ML-r²SCAN+rVV10 predicts that orthorhombic As$_2$Se$_2$S in Pmn2$_1$ has an energy of formation of -0.09 eV/atom.
an ML model of a dielectric-dependent hybrid + spin-orbit coupling predicts that β-Ga$_2$O$_3$/β-In$_{0.5}$Al$_{1.5}$O$_3$, strained to β-Al$_{0.75}$Ga$_{1.25}$O$_3$ (010) (remark: this method failed a lab check) has a hole barrier from the first layer into the second of 0.21 eV.